Predictions of a model fitted to DFT for real and hypothetical materials

ML-DFT (r2SCAN) run on Ag2GeS3 [Imm2], Ag/Ge site exchange, charge: 0 finished: energy to exchange two nearby atoms = 1.68 eV
ML-DFT (r2SCAN) run on C8H4K2O4 [P2_1/c], H/K site exchange, charge: 0 finished: energy to exchange two nearby atoms = 2.36 eV
ML-DFT (r2SCAN) run on Ge3Ag [Pmmn], Ag/Ge site exchange, charge: 0 finished: energy to exchange two nearby atoms = 0.52 eV
ML-DFT (r2SCAN) run on Ni2Pt3 intermetallic [Cmmm], Pt/Ni site exchange, charge: 0 finished: energy to exchange two nearby atoms = 0.23 eV
ML-DFT (r2SCAN) run on indium tungsten oxide In6WO12 [R-3], In/W site exchange, charge: 0 finished: energy to exchange two nearby atoms = 1.52 eV
ML-DFT (r2SCAN) run on TiNi2 [I4/mmm], Ni and Ti on each other's sites, charge: 0 finished: energy to exchange two nearby atoms = 1.54 eV
ML-DFT (r2SCAN) run on Ti3HfO8 [Immm], Hf and Ti on each other's sites, charge: 0 finished: energy to exchange two nearby atoms = -0.23 eV
ML-DFT (r2SCAN) run on Rh12Fe6Ga intermetallic [Im-3], Fe/Rh site exchange, charge: 0 finished: energy to exchange two nearby atoms = 0.04 eV
ML-DFT (r2SCAN) run on NbNi3 intermetallic [I4/mmm], Nb/Ni site exchange, charge: 0 finished: energy to exchange two nearby atoms = 2.39 eV
ML-DFT (r2SCAN) run on BaGa2Sb2O7 [R32], Sb/Ga site exchange, charge: 0 finished: energy to exchange two nearby atoms = 2.13 eV
ML-r²SCAN+rVV10 run on Sr3Cd2P2Se2 [R-3m], P/Cd site exchange, charge: 0 finished: energy to exchange two nearby atoms = 3.76 eV
ML-DFT (r2SCAN) run on barium ruthenium oxide Ba4RuO6 [R-3c], Ru/Ba site exchange, charge: 0 finished: energy to exchange two nearby atoms = 3.57 eV
ML-DFT (r2SCAN) run on Ba2UO2N2 [I4/mmm], U/N site exchange, charge: 0 finished: energy to exchange two nearby atoms = 8.45 eV
ML-r²SCAN+U run on gadolinium titanium sulfide Gd2Ti2S7 [I4_1/a], Gd/Ti site exchange, charge: 0 finished: energy to exchange two nearby atoms = 1.81 eV
ML-DFT (r2SCAN) run on calcium niobium oxide CaNb2O6 [P2_1/c], Nb/Ca site exchange, charge: 0 finished: energy to exchange two nearby atoms = 3.08 eV
ML-r²SCAN+rVV10 run on P8H8CdN6S2 [P2_1/c], N/S site exchange, charge: 0 finished: energy to exchange two nearby atoms = 1.67 eV
ML-r²SCAN+rVV10 run on lead lutetium sulfide PbLu2S4 [Pnma], Pb/Lu site exchange, charge: 0 finished: energy to exchange two nearby atoms = 1.32 eV
ML-DFT (r2SCAN) run on tantalum aluminum carbide Ta3AlC2 [P6_3/mmc], C/Ta site exchange, charge: 0 finished: energy to exchange two nearby atoms = 11.43 eV
ML-DFT (r2SCAN) run on As2O5Te [C2/c], Te/As site exchange, charge: 0 finished: energy to exchange two nearby atoms = 1.22 eV
ML-DFT (r2SCAN) run on CaMn10Te3N6 [R-3m], Te and Mn on each other's sites, charge: 0 finished: energy to exchange two nearby atoms = 3.78 eV
ML-DFT (r2SCAN) run on Y3Mn2I5O20 [P3m1], I/Y site exchange, charge: 0 finished: energy to exchange two nearby atoms = 1.80 eV
ML-r²SCAN+rVV10 run on Ba5In4Sb7As [P2_1], As/Sb site exchange, charge: 0 finished: energy to exchange two nearby atoms = -0.01 eV
ML-DFT (r2SCAN) run on spinel ZnAl2Se4, Al/Zn site exchange, charge: 0 finished: energy to exchange two nearby atoms = 0.62 eV
ML-DFT (r2SCAN) run on aluminum nitride AlN [P6_3mc], Al/N site exchange, charge: 0 finished: energy to exchange two nearby atoms = 14.87 eV